ML-DFT-r2SCAN predicts that KNiH3 (P63/mmc) has a mean electron mass of 0.74 m_e.
ML-r2SCAN+rVV10 predicts that K2HgGeS4 (C2, monoclinic) has a mean electron mass of 0.47 m_e.
ML-r2SCAN+U+rVV10 predicts that Cs2NiCl5 (I4mm, tetragonal) has a mean electron mass of 5.8 m_e.
ML-r2SCAN+rVV10 gives Rb3La2US6 (C2/m, monoclinic) a mean electron mass of 0.62 m_e.
ML-r2SCAN+rVV10 gives RbB4CN3 (P-1, triclinic) a mean electron mass of 0.68 m_e.
ML-DFT-r2SCAN gives Sr2HfTcO6 (Fm-3m) a mean electron mass of 0.64 m_e.
ML-r2SCAN+rVV10 gives RbTlZrS3 (P21/m) a mean electron mass of 1.08 m_e.
ML-r2SCAN+U gives GaCrV2O6 (R3, rhombohedral) a mean electron mass of 7.1 m_e.